Estimates, from a fitted model

For each compound: ML-estimated Debye temperature [K]; ML-estimated thermal conductivity [W/(m K)]; ML-estimated bulk modulus K [GPa]; ML-estimated energy of formation [eV per atom]; ML-estimated modulus of rigidity [GPa]
Bi$_{2}$PdNi: 185 29.1 90 -0.19 32.3
Sr2Ni7P4: 383 20.2 120 -0.77 61
CdZrPd2Sb2: 227 1.87 100 -0.68 34.5
YAgGe: 336 2.44 90 -0.70 56
CaPt3Sb2 (space group P63/mmc): 200 13.2 120 -0.72 32.8
hexagonal Y$_{5}$AgPb$_{3}$ (space group No. 193): 199 4.19 62 -0.66 32.5
Hf$_{6}$Zr$_{4}$Al$_{3}$C$_{2}$N$_{5}$: 463 16.9 190 -1.33 123
As$_{2}$OSbY: 240 5.4 64 -1.42 30.0
Cr$_{1.92}$Cu$_{0.08}$Si$_{0.91}$Ir: 411 4.66 220 -0.35 104
monoclinic Ba$_{2}$LaOsO$_{6}$ (space group No. 14): 332 1.89 120 -2.71 47.9
HfNbTeVZr: 276 8.9 110 -0.51 58
Be0.98Fe0.02: 1270 97 120 -0.06 136
MoOs$_{0.001}$Se$_{1.999}$: 251 30.6 45 -0.80 33.4
LaMn$_{4}$P$_{12}$: 640 6.7 130 -0.54 107
PtSbPd: 198 11.3 160 -0.47 31.7
NdNi₂B₂Ru: 441 16.7 180 -0.50 85
TaGeLa5: 171 0.71 41 -0.32 20.6
tetragonal Y$_{3}$V$_{2}$N$_{6}$ (space group No. 139): 535 9.1 170 -1.54 99
La$_{3}$Al$_{0.9}$Sb$_{0.1}$: 165 6.4 39 -0.34 19.5
MnNb2Mo: 367 39.1 210 -0.10 73
LuV$_{6}$Ge$_{6}$: 505 5.01 160 -0.44 103
CaGe$_{12}$Ir$_{4}$: 249 5.5 130 -0.32 32.9
Cu$_{0.2}$Fe$_{0.8}$: 384 52 130 0.08 60
Sc$_{2}$Fe$_{3}$Si$_{3}$: 568 7.1 150 -0.67 92